Estimated by a model fitted to DFT

## PdCoO₂(01-12) [R-3m] on LaSb(100) [Fm-3m]
ML-r2SCAN+rVV10 results
work of separation per unit area: 1.79 J/m2

## BaAg₂(011) [Imma] on LaMg₃(111) [Fm-3m]
ML-r2SCAN+rVV10 results
work of separation per unit area: 1.44 J/m2

## HoS(100) [Fm-3m] on NbB₂(10-11) [P6/mmm]
ML-r2SCAN+rVV10 results
work of separation per unit area: 1.67 J/m2

## Pm-3m NdCd(110) on I41md NbP(103)
ML-r2SCAN+rVV10 results
work of separation per unit area: 2.33 J/m2

## Fm-3m Fe3Al(100) on P63mc MoN(10-10)
ML-r2SCAN+rVV10 results
work of separation per unit area: 4.3 J/m2

## Al(111) [Fm-3m] on BN(111)A [F-43m]
ML-r2SCAN+rVV10 results
remark: this method failed a lab check: work of separation
work of separation per unit area: 3.4 J/m2

## ZrRu(110) [Pm-3m] on Au(110) [Fm-3m]
ML-r2SCAN+rVV10 results
work of separation per unit area: 3.37 J/m2

## Fm-3m Cu(111) on Cmc21 Mg2PN3(100)
ML-r2SCAN+rVV10 results
remark: this method failed a lab check: work of separation
work of separation per unit area: 1.26 J/m2

## Fm-3m HfO2(111) on P63/mmc CaIn2P2(0001)
ML-r2SCAN+rVV10 results
work of separation per unit area: 0.87 J/m2

## PdGe(011) [Pnma] on PrPt₂(100) [Fd-3m]
ML-r2SCAN+rVV10 results
work of separation per unit area: 2.77 J/m2

## LaSe(100) [Fm-3m] on YMg(100) [Pm-3m]
ML-r2SCAN+rVV10 results
work of separation per unit area: 1.16 J/m2

## Mo₃Si(110) [Pm-3n] on Ca(111) [Fm-3m]
ML-r2SCAN+rVV10 results
work of separation per unit area: 2.45 J/m2